Estimates, from a fitted model

# ML-estimated volume per atom [Å³ per atom]; ML-estimated thermal expansion coefficient [10⁻⁶/K]; ML-estimated maximum zone-centre phonon frequency [cm⁻¹]
SrCo3P3O12 is 11.8, 9, 1200
Sr3CaCo2As2O12 is 12.7, 10, 840
zinc manganese lead fluoride Zn0.99Mn0.01PbF6 (R-3, rhombohedral) is 13.9, 22, 550
TbGaCu2 is 16.7, 17, 200
hafnium antimonide Hf4Sb3 is 22, 10, 220
As9C3H5O is 17.7, 22, 2000
Ca2MoMnO6 is 11.9, 11, 760
barium vanadium tin oxide BaVSn4O10 is 13.7, 7.2, 800
lanthanum nickel iridium oxide La2NiIrO6 is 12.3, 9, 650
intermetallic TbTl3Os is 23, 14, 180
SrMnAsF is 19.9, 16, 280
aluminum potassium nitride AlK2N2 is 17.5, 21, 840
Pr3Ga5Zr0.98Si0.02O14 (P321, trigonal) is 12.9, 8, 790
CuH16F4Br6N4 is 12.4, 26, 2800
LaLuCu2O2Se2 is 17.1, 14, 470
Sm2GeCl2 is 27, 20, 260
Ta5MoPC6H4 is 9.7, 8.0, 1500
TmHCrO5 is 11.9, 11, 1900
Rb2LiGdB2O6 (P21/c, monoclinic) is 14.2, 17, 1300
rubidium hexatitanate (C2/m, monoclinic) is 13.0, 9, 910
Na2Zr2NiH12O6F12 is 10.2, 22, 2400
TePdGe is 21, 13, 220
calcium iron telluride CaFe2Te4 is 26, 19, 240
RbBiSnS4 is 28, 20, 350
LuAs3O9 is 13.6, 7.2, 980
Sm4S3P2 is 25, 10, 320
potassium sodium samarium sulfide K2Na2Sm2S5 is 27, 20, 290
Li0.15Pt0.85 is 14.7, 10, 280
HgBrF is 21, 27, 330
TiH8N2Cl6 is 14.5, 28, 2400
Mo0.12W0.88S2 is 17.7, 7.1, 460
Rb2SeI6 is 41, 43, 190